Machine-learning estimates, not calculations

- Pnma Ca2Ge(001) on P2/c InTaO4(010): ML-r2SCAN+rVV10 separation work 1.75 J m-2
- LaGa2(10-11)/ScAlN2(110) [wurtzite (10-10)] stack: ML-r2SCAN+rVV10 (remark: this method failed a lab check: work of separation) separation work 1.51 J m-2
- YCu5(11-21)/Zr2Ni(110) stack: ML-r2SCAN+rVV10 separation work 3.22 J m-2
- Sr3SnO(100)/La2SiO5(100) stack: ML-r2SCAN+rVV10 (remark: this method failed a lab check: work of separation) separation work 1.43 J m-2
- LaGa2(10-12)/Ni3Sn4(001) stack: ML-r2SCAN+rVV10 separation work 1.91 J m-2
- Tm2O2S(0001)/hexagonal ZnS(0001)A stack: ML-r2SCAN+rVV10 separation work 1.01 J m-2
- Ti8Se3(20-1)/Ni2In3(01-11) stack: ML-r2SCAN+rVV10 separation work 3.26 J m-2
- IrGe(001)/HfB2(10-11) stack: ML-r2SCAN+rVV10 separation work 3.31 J m-2
- P6222 TaGe2(0001) on R-3 ZnGeO3(0001): ML-r2SCAN+rVV10 (remark: this method failed a lab check: work of separation) separation work 1.38 J m-2
- C2/m NbAs2(10-1) on P63/mmc MoS2(0001): ML-r2SCAN+rVV10 (remark: this method failed a lab check: work of separation) separation work 0.34 J m-2
- TiRu(110)/FeSi(110) stack: ML-r2SCAN+rVV10 (remark: this method failed a lab check: work of separation) separation work 4.92 J m-2
- ZrGeO4(001)/Y2Ti2O7(110) stack: ML-r2SCAN+rVV10 separation work 0.88 J m-2
- Hf(0001)/TaN-terminated Ta2N(10−11) interface: ML-r2SCAN+rVV10 (remark: this method has passed no lab check, and failed one on pairs that react) ideal work of separation (W_sep) 3.83 J m-2
- P-3m1 BaMg2Bi2(10-11) on P42/mnm MgSb2O6(001): ML-r2SCAN+rVV10 separation work 2.01 J m-2
- Pnnm OsP2(010) on Fdd2 Sr3P4(110): ML-r2SCAN+rVV10 separation work 1.17 J m-2
- PrOCl(001)/As2Te3(100) stack: ML-r2SCAN+rVV10 separation work 0.2 J m-2